Surrogate-model predictions for materials that may not exist (not first-principles results).

According to ML-r²SCAN, NdCr2Zn2 (P4/nmm) has a formation energy E_f calculated with spin–orbit coupling (SOC) of -0.11 eV atom⁻¹.
According to ML-r²SCAN, Ca5Hg3 (I4/mcm) has a formation energy E_f calculated with spin–orbit coupling (SOC) of -0.48 eV atom⁻¹.
According to ML-r²SCAN+U, Al2FeIO6 (R3) has a formation energy E_f calculated with spin–orbit coupling (SOC) of -2.03 eV atom⁻¹.
At the ML-r²SCAN level, ScV2Pd9 (P4/mmm) shows a formation energy E_f calculated with spin–orbit coupling (SOC) of -0.48 eV atom⁻¹.
At the ML-r²SCAN+rVV10 level, Rb2AcBiS4 (P2/m) shows a formation energy E_f calculated with spin–orbit coupling (SOC) of -1.50 eV atom⁻¹.
According to ML-r²SCAN, MnOCl (P4/nmm) has a formation energy E_f calculated with spin–orbit coupling (SOC) of -1.69 eV atom⁻¹.
At the ML-r²SCAN level, ordered Ba0.875Sr0.125MgInAu2 (P1) shows a formation energy E_f calculated with spin–orbit coupling (SOC) of -0.64 eV atom⁻¹.
At the ML-r²SCAN level, Ta3Pb2Al4 (C2/m) shows a formation energy E_f calculated with spin–orbit coupling (SOC) of -0.04 eV atom⁻¹.